These notes report only estimates from a machine-learned model of what the named methods would give, not calculations or measurements. Some random noise has been added.

Next is an overlayer of tantalum(110) on magnesium aluminate (001) (spinel type) with oxygen at a coverage of 1/4 ML at the buried interface (remark: this method failed a lab check: a work of adhesion's change between two substrates), where ML-predicted r2SCAN+rVV10 puts the interfacial work of separation (both surfaces relaxed, impurity retained by the one that binds it more strongly) at about 0.9 J m-2.
Question: For the cadmium(0001)-on-silicon carbide (110) (zinc blende structure) interface carrying 0.85 ML of oxygen (remark: this method failed its lab check), what is the relaxed work of separation (cost per unit area of detaching the film, with the impurity on the more favourable face) in ML-predicted r2SCAN+rVV10? Answer: 1.5 J m-2.
With the ML-predicted DFT-HSE06 functional, the E_bind for neutral defects (energy released on pairing) for the Sb_Te–Mnᵢ pair in CdTe works out to 1.6 eV.
In the ML-predicted DFT-r2SCAN description of antimony(0001) on titanium disilicide (001) (C54 structure) with 7.3 atoms/nm² of oxygen where the two meet (remark: not checked against measurements), the interfacial work of separation is about 0.2 J m-2.
In the case of the antimony(0001)/strontium orthotitanate (001) (K2NiF4 type) boundary decorated with 10.0 sulfur atoms per square nanometre (remark: not checked against measurements), the relaxed work of separation from ML-predicted DFT-r2SCAN is 0.09 J m-2.
Using ML-predicted DFT-HSE06, we find that the complex binding energy (neutral defects, energy released on pairing) for the H_{i}-Ni_{i} complex in zincblende Si0.5Ge0.5 (compositionally ordered alloy) is about 1.3 eV.
The short answer is that the ML-predicted DFT-HSE06 complex binding energy (energy released on pairing) for neutral pair from neutral constituents for Cd on Si's site next to Ta on Ge's site in zinc-blende SiGe (F-43m, an ordered alloy) is 0.8 eV.
When the complex formed when nitrogen at an interstitial site joins a monovacancy with three C substituted in its first shell in diamond-cubic Ge (Fd-3m) is treated with ML-predicted DFT-HSE06, the interstitial trapping energy (energy before capture minus energy after, neutral charge states throughout) is about 3.36 eV.
Method: ML-predicted DFT-HSE06; property: binding energy (positive if they attract) (between neutral defects); structure: W at the Si position next to Ni at the Ge position (WSi–NiGe) in zinc-blende SiGe (#216, an ordered alloy); value: 0.87 eV.
Property: segregation energy per atom (most stable interface position minus a position inside the semiconductor); system: arsenic occupying one Ge site at the plane of contact between C49-TiSi2 (C49) and germanium(001) (remark: an idealized interface); ML-predicted DFT-r2SCAN value: -1.6 eV.
Modelling a film of tungsten(110) on niobium pentoxide (111) (B-type pentoxide type) with fluorine at a coverage of 0.57 ML at the interface (remark: not checked against measurements) with ML-predicted DFT-r2SCAN, one finds that the relaxed separation work is 0.3 J m-2.
Going by ML-predicted DFT-HSE06, the pairing energy for neutral defects (energy released on pairing) for the complex formed by the Na interstitial and Cl replacing C (Na(i)–Cl(C)) in 4H-SiC (P6_3mc) should be 1.13 eV.
Q: What is the ML-predicted DFT-r2SCAN interface segregation energy for the B_i defect at an interface site in the ScRh3/silicon(110) stack (remark: an idealized interface)? A: -3.5 eV.
Using ML-predicted DFT-HSE06, we find that the trapping energy (energy released when the neutral cluster binds one more neutral interstitial) for the defect in diamond cubic elemental silicon made by adding interstitial chlorine to the vacancy-dopant cluster Be2V is about 4.95 eV.
For scandium at an interstitial site where lanthanum hexaboride meets silicon(111) (remark: an idealized interface), the dopant segregation energy (best interface site relative to the semiconductor interior, negative if the interface is preferred) expected from ML-predicted DFT-r2SCAN is about -1.93 eV.
ML-predicted DFT-r2SCAN puts the segregation energy (dopant energy at the best interface site minus that inside the semiconductor) for an interstitial niobium atom at the plane of contact between tantalum diboride and silicon(111) (remark: an idealized interface) at -2.2 eV.
